Rough figures, taken from calculations and perturbed at random

HfZrO4 in Pc, Mg substituting for Hf beside La replacing a Zr atom, an ordered alloy
functional: approximate HSE06
remark: the host may rearrange around La_Zr–Mg_Hf(-1)
location of ε(-1/-3) above the valence band edge: 1.19 eV

α-Al2O3, Ga_Al-Si_Al pair
functional: approximate HSE06
remark: some electrons of Ga_Al–Si_Al(-3) may be the host's own; some electrons of Ga_Al(-2) may be the host's own
binding energy of the -3 complex: 0.69 eV

zinc-blende GaAs, Se-on-As substitution and As occupying one Ga site side by side
functional: approximate HSE06
charge-neutral pair binding energy: 0.93 eV

zinc-blende BAs, Si on B's site next to a vacancy of B
functional: approximate HSE06
fixed-charge binding energy for Si_B(+1) + v_B(0) → Si_B–v_B(+1): 0.65 eV

crystalline InGaZnO4, with Ga and Zn ordered in rows, complex of substitutional Zn on the Ga sublattice and the In vacancy
functional: approximate HSE06
remark: the host may rearrange around Zn_Ga–v_In(-1); Zn_Ga–v_In can rearrange into a lower defect
transition level above valence band (-1/-3): 1.68 eV

h-BN in P63/mmc, 1NN complex of Si occupying one B site with Mg on the B sublattice
functional: approximate HSE06
remark: the host may rearrange around Mg_B–Si_B(-1)
binding energy for Mg_B(-1) + Si_B(0) → Mg_B–Si_B(-1): 1.19 eV

monoclinic HfO2, Ba on Hf's site
functional: approximate HSE06
remark: the host may rearrange around Ba_Hf(0)
0/-2 thermodynamic level (from VBM): 1.3 eV

GaN, Sn_Ga–V_Ga pair in charge state -2, wurtzite
functional: approximate r2SCAN
migration barrier (within the (0 0 1) plane): 1.73 eV

4H-SiC, nearest-neighbor pair of Ti on the Si site and C substituting for Si
functional: approximate HSE06
ε(0/-1) above the valence band maximum: 2.81 eV

tetragonal SrTiO3 in I4/mcm, complex of Al at a Ti site and Mg substituting for Ti
functional: approximate HSE06
remark: sensitive to the host's soft mode; the perfect host can distort, which the reference lacks
fixed-charge binding energy for Al_Ti(-1) + Mg_Ti(-2) → Al_Ti–Mg_Ti(-3): -0.34 eV

monoclinic ZrO2, nearest-neighbor pair of an O vacancy and Ca on the Zr site
functional: approximate HSE06
energy gain upon Ca_Zr(-2) + v_O(+1) → Ca_Zr–v_O(-1): 0.98 eV

germanium, Bi-on-Ge substitution and one F atom in an interstitial position side by side
functional: approximate HSE06
binding energy (Fermi level at the conduction band's bottom): 0.67 eV

wurtzite AlN, first-neighbour pair formed by a single Mg atom replacing Al and a single Sc atom replacing Al
functional: approximate HSE06
association energy for Mg_Al(0) + Sc_Al(0) → Mg_Al–Sc_Al(0): 0.5 eV

rutile GeO2, As in place of one Ge atom paired with a V_O vacancy
functional: approximate HSE06
binding energy (positive if they attract) (between neutral defects): 1.72 eV

diamond cubic Si in Fd-3m, single Zn atom replacing Si next to N on the Si sublattice
functional: approximate HSE06
remark: at or just beyond a band edge in HSE06
ε(+1/0) measured down from the conduction band edge: 0.84 eV

MgO in Fm-3m, diffusing Mn interstitials carrying total charge +2, rock-salt, unpaired electrons: 5
functional: approximate HSE06
activation energy for migration (in all three dimensions): 0.43 eV